# Properties predicted by machine learning for possibly hypothetical materials (not first-principles results)

With ML-DFT (r2SCAN), we obtain for Cs2ZrAs2 in Ibam (remark: without LO-TO splitting) a highest-frequency Γ mode without LO–TO splitting of 283 cm⁻¹. With ML-r2SCAN+rVV10, we obtain for BiLa$_2$Tl$_3$Se$_6$ in C2/m, no. 12 a CBM effective mass of 0.3 m0. With ML-r2SCAN with HSE06's shift, we obtain for melt-quenched amorphous tellurium lead oxide (Te$_{0.55}$Pb$_{0.45}$O$_{1.55}$) (remark: a learned potential made the glass; this method failed a lab check) an estimated band gap energy by the Tauc method of 3.5 eV. Calculations on amorphous B37N25Si18H20 at 2.571 g/cm³ with ML-r2SCAN+rVV10 (remark: a learned potential made the glass) yield a per-atom formation energy of -0.3 eV/atom. With ML-hybrid DFT (HSE06), we obtain for Na12Cd3As2P4 in Pnma a high-frequency relative permittivity of 7.3. Calculations on the (121) surface of Sr3Al2In9 in Immm with ML-DFT (r2SCAN) yield an electron work function of 3.7 eV. Calculations on Sn$_{13}$As$_{16}$P$_3$ in P1, no. 1 with ML-DFT (r2SCAN) yield a ΔH$_f$ of 0.0 eV/atom. With ML-RPBE, we obtain for a (10$\bar{1}$0)-oriented Co$_5$Fe$_3$Si surface in P31m, no. 157 a CO adsorption energy (RPBE) of -1.4 eV. Calculations on a stack with Ga oxide between amorphous SiO$_2$ and amorphous HfO$_2$ at a coverage of 10.9×10¹⁴ cations/cm² with ML-DFT (r2SCAN) (remark: a learned potential made the glass; this method failed a lab check; the HfO2 is largely crystalline) yield a shift in threshold voltage of 0.13 V. Calculations on La$_3$AsO$_3$ in R$\bar{3}$, no. 148 with ML-hybrid DFT (HSE06) yield a high-frequency relative permittivity of 6.1. With ML-DFT (r2SCAN), we obtain for Mg$_2$SrIn in Cmcm, no. 63 an estimated E$_g$ of 0.0 eV. Calculations on the MoAl$_5$/β-Ga$_2$O$_3$(100) interface with ML-r2SCAN with HSE06 band edges (remark: this method failed a lab check) yield a barrier height Φ$_{Bn}$ of 0.0 eV.